Estimated by a model fitted to DFT

Formula & Functional & Remark & Work of separation [J/m²] \\
\hline
film of palladium diantimonide (100) on NaRhO$_2$ (10-14) & surrogate r2SCAN+rVV10 & this method failed a lab check: work of separation & 1.07 \\
film of dimolybdenum nitride (100) on yttrium sesquicarbide (100) & surrogate r2SCAN+rVV10 & - & 2.35 \\
film of hexagonal cadmium sulfide (10-10) on LSO (10-1) & surrogate r2SCAN+rVV10 & - & 0.7 \\
Fm-3m ZrB12(110) on Pm-3n Cr3Si(110) & surrogate r2SCAN+rVV10 & - & 6.01 \\
R-3m Y2C(10-14) on P-3m1 SrMg2N2(10-11) & surrogate r2SCAN+rVV10 & this method failed a lab check: work of separation & 1.63 \\
film of BaMg$_2$P$_2$ (0001) on zinc telluride (111)B & surrogate r2SCAN+rVV10 & - & 0.87 \\
F-43m TiCoSb(110) on P63/mmc InGaO3(11-20) & surrogate r2SCAN+rVV10 & - & 2.28 \\
film of pentaniobium trisilicide (100) on Sr$_3$GeO (010) & surrogate r2SCAN+rVV10 & this method failed a lab check: work of separation & 1.7 \\
Fd-3m Si(100) on Fm-3m Na2S(110) & surrogate r2SCAN+rVV10 & - & 0.87 \\
film of ditantalum nitride (10-10) on rubidium sulfide (111) & surrogate r2SCAN+rVV10 & this method failed a lab check: work of separation & 0.85 \\
film of lanthanum monotelluride (100) on iridium oxide (110) & surrogate r2SCAN+rVV10 & - & 3.66 \\
film of beryllium sulfide (100) on indium sulfide (001) & surrogate r2SCAN+rVV10 & - & 0.54 \\
film of zirconium disilicide (021) on gallium arsenide (110) & surrogate r2SCAN+rVV10 & this method failed a lab check: work of separation & 1.21 \\
film of ruthenium dioxide (101) on gallium(II) sulfide (0001) & surrogate r2SCAN+rVV10 & this method failed a lab check: work of separation & 0.31 \\
film of lead (111) on indium phosphide (100) & surrogate r2SCAN+rVV10 & this method failed a lab check: work of separation & 1.21 \\
film of zirconium silicon sulfide (001) on YAg (111) & surrogate r2SCAN+rVV10 & - & 1.5 \\
film of potassium telluride (110) on scandium nitride (100) & surrogate r2SCAN+rVV10 & - & 0.35 \\
film of LaNi$_2$ (100) on titanium carbide (100) & surrogate r2SCAN+rVV10 & - & 2.63 \\
aluminum nitride (10−10) (wurtzite structure) covered by platinum (001) & surrogate r2SCAN+rVV10 & this method failed its lab check & 3.04 \\
film of Ta$_5$B$_6$ (010) on red lead (100) & surrogate r2SCAN+rVV10 & this method failed a lab check: work of separation & 2.87 \\
film of tungsten disilicide (101) on strontium telluride (100) & surrogate r2SCAN+rVV10 & this method failed a lab check: work of separation & 0.69 \\
film of tellurium (10-10) on strontium nitride iodide (10-14) & surrogate r2SCAN+rVV10 & - & 0.59 \\
Fm-3m KF(100) on Fd-3m C(110) & surrogate r2SCAN+rVV10 & - & 0.31 \\
Fm-3m ScAs(100) on I4/mcm Zr2Si(101) & surrogate r2SCAN+rVV10 & - & 1.72 \\